compound, space group, functional, result
C₃₀H₄₈O, P1, ML-r2SCAN+rVV10, predicted least direct gap slope with log volume -0.2 eV
Ag₃InGa₈Se₁₄, Cm, ML-r2SCAN+rVV10 shifted to the HSE06 gap, refractive index at long wavelengths 2.7
Sr₄TiCu₄As₂O₆, P1̄, ML-r2SCAN meta-GGA, vibrational free energy (200 K) 24 meV/atom
NdZrSc₃In₅Bi₃, Pm, ML-r2SCAN+rVV10, permittivity at 633 nm (ε1) 2
CrScFe₂, Immm, ML-r2SCAN meta-GGA, resistivity times mean free path along best axis 10 ×10⁻¹⁶ Ω m²
MgPdIr₂Ga, Cmcm, ML-r2SCAN meta-GGA, colour CIELAB (L*) 81
Ta₈RhAl₂, Immm, ML-r2SCAN meta-GGA, interband ε2 (5 eV) 12
NaInP₂Se₆, C2, ML-r2SCAN+rVV10, distance to the next valence band 0.15 eV